| Crystal | Space group | Theory | Lightness (L*) |
|---|---|---|---|
| orthorhombic Au8Pd3Ga2 | Cmmm, no. 65 | ML-r²SCAN | 83.1 |